Machine-learning estimates, not calculations

compound	method	remark	work of separation [J/m²]
cubic KZnF₃(100)/cubic NbRuSb(100) junction	surrogate r²SCAN+rVV10	-	0.99
rutile IrO₂(100)/bcc W(100) junction	surrogate r²SCAN+rVV10	-	5.45
P42/mnm MgF2(100) on P-3m1 TiS2(0001)	surrogate r²SCAN+rVV10	-	0.24
V(110)/SnO2-ended BaSnO₃(001) interface	surrogate r²SCAN+rVV10	this method failed a lab check: a work of adhesion's change between two substrates	4.26
hexagonal Co(0001)/SiO₂(001) [P4₁2₁2] junction	surrogate r²SCAN+rVV10	this method failed a lab check: work of separation	1.97
β-Mo₂N(001)/orthorhombic PtGeSe(010) junction	surrogate r²SCAN+rVV10	this method failed a lab check: work of separation	2.1
cubic SiC₂N₄(111)/cubic Na₂S(111) junction	surrogate r²SCAN+rVV10	-	1.09
fcc Al(110)/orthorhombic FeB(210) junction	surrogate r²SCAN+rVV10	-	2.42
wurtz-stannite Cu₂CdSiS₄(010)/orthorhombic CsCuO(110) junction	surrogate r²SCAN+rVV10	-	0.33
cubic LaPt₂(111)/cubic ZnAl₂O₄(111) junction	surrogate r²SCAN+rVV10	this method failed a lab check: work of separation	3.87
Na(110)/LiYF₄(112) interface	surrogate r²SCAN+rVV10	this method failed a lab check: a work of adhesion's change between two substrates	0.4
rhombohedral RbSmS₂(10-14)/foordite SnNb₂O₆(100) junction	surrogate r²SCAN+rVV10	-	0.43
body-centered tetragonal In(110)/spinel MgIn₂S₄(100) junction	surrogate r²SCAN+rVV10	this method failed a lab check: work of separation	0.84
AlB2-type ThNi₂(10-11)/hcp Lu(10-11) junction	surrogate r²SCAN+rVV10	-	2.9
Fm-3m Au(111) on C2/m NiPS3(001)	surrogate r²SCAN+rVV10	this method failed a lab check: work of separation	0.53
bcc Nb(110)/half-Heusler LiZnP(110) junction	surrogate r²SCAN+rVV10	this method failed a lab check: work of separation	2.46